These calculated values have been blurred a little, so none is exact.

We report the approximate r²SCAN (VASP, relaxed, k points: 4, spin orbit: False) energy change on segregation from the bulk for sample 4 of the contact of amorphous Ni0.50Si0.50 on silicon with Si replaced by In at plane 5, site 1 (4 Si neighbours) as about 0.08 eV.
This section concerns the (Al(Hf) + Al(Hf)) complex in monoclinic hafnium(IV) oxide (P21/c), whose metastable charge-state transition level (-/2-) referenced to the VBM in approximate HSE06 is 1.4 eV.
For monolayer LaOBr stacked on monolayer HfSSe (remark: this method failed a lab check: barrier for holes), the VBO (HfSSe − LaOBr) expected from approximate r²SCAN+rVV10 with HSE06 band edges is about 2.2 eV.
The max. E_TS over solute jumps for Ge migration by the vacancy mechanism in SiC (F-43m, 3C, on Si's site, paired with a vacancy of Si, charge 0, unpaired electrons: 2), according to approximate r²SCAN, is 4.64 eV.
[approximate r²SCAN] The three-dimensional diffusion barrier (upper limit) for vacancy-assisted diffusion of substitutional C on N sites in wurtzite aluminium nitride (charge state +2) is about 4.0 eV.
The CBO (HfZrO4 − RuAl2) obtained with approximate r²SCAN+rVV10 with HSE06 band edges for P21 HfZrO4(001) [ferroelectric hafnia (100)] on Fddd RuAl2(101) is 0.3 eV.
Using approximate HSE06, we find that the dopant segregation energy (interface minus Si bulk) for substitutional Al on Ge or Si sites at the Ge/Si(110) interface (areal density 1.59 × 10¹⁴ cm⁻²) is -0.55 eV.
If approximate r²SCAN with HSE06 band edges is used for a film of ScPt3 on In2AsP(001) (remark: this method failed its lab check), the resulting n-type Schottky barrier height is about 0.19 eV.
In this work, the charge-state transition level (2+/+) referenced to the VBM for the (As(Si) + As(Si)) complex in diamond cubic elemental silicon (Fd-3m) at the approximate HSE06 level is 0.9 eV.
Turning to the (Zr(Si) + V(O)) complex in α-quartz silicon(IV) oxide (remark: Zr_Si–v_O(+2) may not be converged), the approximate HSE06 metastable charge-state transition level (2+/+) referenced to the VBM amounts to 3.34 eV.
For monolayer BiTeI stacked on monolayer BiTeCl, the CBO (BiTeI − BiTeCl) at the approximate r²SCAN+rVV10 with HSE06 band edges level of theory is about 0.11 eV.
For the S-doped Ru (11-24) GB (interstitial site 3), approximate r²SCAN gives the ΔE_seg per defect as -2.40 eV.
For a system consisting of Ga migration by the interstitial mechanism in Sc2O3 (Ia-3, bixbyite, charge +1), the approximate HSE06 E_mig for 3D diffusion is about 0.9 eV.
According to approximate r²SCAN, the site energy inside Si0.5Ge0.5 with respect to that inside Ge for substitutional Mg on Ge or Si sites at the Si0.5Ge0.5/Ge(001) interface (areal density 1.55 × 10¹⁴ cm⁻²) (remark: the alloy is an ordered stand-in) equals about 0.52 eV.
Here the ΔE_seg per defect for a Σ19(331) grain boundary in Rh with N in hole 1 is given by approximate r²SCAN as about -0.84 eV.
